Estimates for ideal, clean interfaces

Pm-3m TmMg(110) on P2/c InTaO4(010) was studied in ML-predicted r2SCAN+rVV10 (remark: this method failed a lab check: work of separation), where its work of separation equals 2.7 J/m².

MgB2(10-11) grown on TaC(100) was studied in ML-predicted r2SCAN+rVV10, where its work of separation equals 2.1 J/m².

LuMg(100) grown on InN(10-10) was studied in ML-predicted r2SCAN+rVV10 (remark: this method failed a lab check: work of separation), where its work of separation equals 4.1 J/m².

AuSn(10-10) grown on RuO2(101) was studied in ML-predicted r2SCAN+rVV10, where its work of separation equals 1.3 J/m².